Properties predicted by machine learning for known or invented materials (not simulated directly)

LuBiNi2S6 (space group R3); ML-r²SCAN+U; F$_{vib}$ including zero-point energy at 100 K: 32.7 meV per atom
LuOs$_{2}$B$_{2}$ (space group Fddd); ML-DFT (r2SCAN); F$_{vib}$ including zero-point energy at 100 K: 52.9 meV per atom
LiIn3As2Se2 (space group P-4m2); ML-r²SCAN+rVV10; F$_{vib}$ including zero-point energy at 100 K: 23.8 meV per atom
Ag4SrI6 (space group Pbam); ML-r²SCAN+rVV10; F$_{vib}$ including zero-point energy at 100 K: -0.8 meV per atom
HgMoF$_{6}$ (space group R$\bar{3}$); ML-r²SCAN+U; F$_{vib}$ including zero-point energy at 100 K: 38.6 meV per atom
ordered Rb$_{0.5}$Li$_{0.5}$I (space group Cmcm); ML-r²SCAN+rVV10; F$_{vib}$ including zero-point energy at 100 K: 8.9 meV per atom
GeTeS (space group Immm); ML-r²SCAN+rVV10; F$_{vib}$ including zero-point energy at 100 K: 23.4 meV per atom
Al$_{7}$Ga$_{4}$As$_{2}$P$_{9}$ (space group R$\bar{3}$m); ML-DFT (r2SCAN); F$_{vib}$ including zero-point energy at 100 K: 47.0 meV per atom
ordered K$_{1.5}$Rb$_{0.5}$CdCl$_{4}$ (space group I4/mcm); ML-r²SCAN+rVV10; F$_{vib}$ including zero-point energy at 100 K: 13.7 meV per atom
YZr$_{2}$F$_{11}$ (space group Ibam); ML-DFT (r2SCAN); F$_{vib}$ including zero-point energy at 100 K: 50.2 meV per atom
Pd3SnO8 (space group P21/c); ML-r²SCAN+U; F$_{vib}$ including zero-point energy at 100 K: 74.6 meV per atom
TcSbS$_{4}$ (space group C2/m); ML-r²SCAN+rVV10; F$_{vib}$ including zero-point energy at 100 K: 41.0 meV per atom